* W3In (space group Pm): ML-r2SCAN meta-GGA E_coh 6.46 eV atom⁻¹